# Output of a DFT surrogate for materials that may not exist (not calculations)

crystal & method & remark & effective gate work function φ$_m$,eff [eV] \\
\hline
Pt3Tl on amorphous ZrO2 & ML-DFT-r2SCAN & a learned potential made the glass; this method failed a lab check & 4.68 \\